Surrogate-model predictions

Cmcm SrSn(001) on I-42d ZnSnSb2(100); estimated r2SCAN+rVV10 (remark: this method failed a lab check: work of separation); work of separation 1.06 J/m2
Fd-3m ZrW2(100) on Im-3m Na(110); estimated r2SCAN+rVV10; work of separation 1.51 J/m2
SiSe2(010)/Si(100); estimated r2SCAN+rVV10; work of separation 0.4 J/m2
Zn3Mo2O9(001)/hexagonal CdSe(11-20); estimated r2SCAN+rVV10; work of separation 0.72 J/m2
Hf2Te(001)/Tl2O(0001); estimated r2SCAN+rVV10 (remark: this method failed a lab check: work of separation); work of separation 0.61 J/m2
I41/amd Mo2N(001) on Pm-3m ScPt3(110); estimated r2SCAN+rVV10; work of separation 3.72 J/m2
YGe(010)/Y2BiO2(001); estimated r2SCAN+rVV10; work of separation 2.07 J/m2
InTe(100)/c-BN(110); estimated r2SCAN+rVV10 (remark: this method failed a lab check: work of separation); work of separation 0.29 J/m2